| compound | space group | functional | result |
|---|---|---|---|
| LaGeBO5 | P31 | ML-HSE06, on the structure from r²SCAN | ion-clamped dielectric constant from the HSE06 hybrid functional 3.30 |
| Lu2ZnMnO6 | P21/c | ML-HSE06, on the structure from r²SCAN+U | ε_inf 5.02 |
| MgMnHfSe₄ | Imma | ML-r²SCAN and r²SCAN+rVV10 | ε_inf 7.47 |
| RbMoHMgV2O9 | P-1 | ML-r2SCAN meta-GGA | ε∞ (r2SCAN) 3.17 |
| TlAlTe₂ | I4/mcm | ML-r2SCAN meta-GGA | ε∞ (r2SCAN) 9.7 |
| Ba35PdO36 | R3 | ML-B3LYP | ε_inf 3.66 |
| Cs₃RbTe₂O₈ | P3̄m1 | ML-r2SCAN meta-GGA | ε_inf 2.61 |
| CdCuF₅ | C2/c | ML-HSE06 hybrid DFT | ε_inf 2.93 |
| VO(AsO₄) | P4/nmm | ML-HSE06 hybrid DFT | ε_inf 3.79 |
| Zn3CdS4 | P-43m | ML-HSEsol | ε_inf 5.19 |
| Ca₂ZnAs₂ | P2₁/c | ML-r2SCAN meta-GGA | ε_inf 9.3 |
| La2MoO6 | P321 | ML-HSE06 hybrid DFT | ε_inf 4.40 |